Estimates, from a fitted model

For each compound: ML-estimated lattice parameter a [angstroms]; ML-estimated formation enthalpy [eV atom⁻¹]; ML-estimated bulk modulus B [GPa]
hexagonal PdYZn (P-62m, No. 189), 7.28 -0.74 91
tetragonal I<sub>3</sub>Mn<sub>8</sub>O<sub>10</sub> (I4/mmm, No. 139), 6.062 -1.63 73
Ho3AlO (Pm-3m), 4.703 -1.49 91
LaGeSbO5 (P31), 7.96 -2.42 86
trigonal Si<sub>2</sub>Yb (P-3m1, No. 164), 3.971 -0.56 82
rhombohedral Ga<sub>2</sub>H<sub>6</sub>O<sub>18</sub>P<sub>6</sub>Sr<sub>3</sub> (R-3, No. 148), 9.46 -2.25 46.4
tetragonal V<sub>0.05</sub>Nb<sub>0.95</sub>SnGe (P4/nmm, No. 129), 5.487 -0.29 120
CaBiPt (I41md), 6.62 -0.82 83